ML estimates for known or invented materials

The (010) surface of scandium rhodium telluride (Sc$_{2}$Rh$_{5}$Te) in Pbam was studied in ML-r2SCAN, where its γ$_{surf}$ equals 1.61 J m⁻².
Within ML-r2SCAN, the (010) surface of MgGa2SiP4 in C2/c is found to have a γ$_{surf}$ of 0.82 J m⁻².
The (023) surface of Lu-Ir-Ga compound Lu$_{3}$Ir$_{2}$Ga$_{9}$ in Cccm was studied in ML-r2SCAN, where its γ$_{surf}$ equals 1.34 J m⁻².
The (10$\bar{1}$) surface of Ru-Cu-Al compound Ru$_{8}$CuAl in P2/m was studied in ML-r2SCAN, where its γ$_{surf}$ equals 2.50 J m⁻².